Estimates, from a fitted model

The standard ML-estimated formation enthalpy of ThCo2 (Fd-3m) is -0.29 eV/atom.